| compound | space group | functional | bulk modulus B_0 [GPa] |
|---|---|---|---|
| cubic TmN | Fm3̄m | ML-GGA-PBEsol | 189 |
| rhombohedral HgZn₃Mg₂TeSe₅ | R3m | ML-r²SCAN+rVV10 | 56 |
| Lu7Ni2Te2 | Imm2 | ML-r²SCAN | 68 |
| cubic Co₃Si | Fm3̄m | ML-r²SCAN | 231 |
| orthorhombic La₃Ge₅ | Fdd2 | ML-r²SCAN | 67 |
| rhombohedral HfRa₆F₁₂ | R3̄ | ML-r²SCAN | 44.0 |
| monoclinic ZrLa₄O | C2/m | ML-r²SCAN+rVV10 | 43.3 |
| orthorhombic Sn₂IBrF₂ | Ama2 | ML-r²SCAN | 13.6 |
| LaAg5Cd7 | Imm2 | ML-r²SCAN+rVV10 | 81 |
| YHf17P4N2 | P4/nmm | ML-r²SCAN | 138 |
| rhombohedral Mg₂La₂Te₅ | R3̄m | ML-r²SCAN+rVV10 | 30.8 |
| trigonal HfCa₂N₃ | P3̄m1 | ML-r²SCAN | 145 |
| MgV3O7 | Pnma | ML-r²SCAN+U | 69 |
| monoclinic NiCuO₂ | C2/m | ML-r²SCAN+U | 172 |
| tetragonal Rh₂FeSc₃ | P4/mmm | ML-r²SCAN | 120 |
| LaVOSe2 | C2/m | ML-r²SCAN | 93 |